formula & symmetry & theory & remark & result \\
\hline
cubic CsPbF$_{3}$(100) covered by cubic InSb(110) & - & ML-r2SCAN+rVV10 & this method failed a lab check & work of separation 0.35 J/m² \\
Ba$_{3}$(PSe$_{4}$)(PO$_{4}$) & P$\bar{1}$, #2 & ML-DFT-r2SCAN & without LO-TO splitting & highest zone-center phonon 1066 cm-1 \\
amorphous Y$_{0.64}$Si$_{0.17}$Lu$_{0.13}$Al$_{0.06}$O$_{1.58}$ & - & ML-r2SCAN with HSE06's shift & a learned potential made the glass; this method failed a lab check & estimated Tauc gap 5.57 eV \\
Mn$_{3}$Se & Im$\bar{3}$m, #229 & ML-DFT-r2SCAN & - & plasma frequency 3.46 eV \\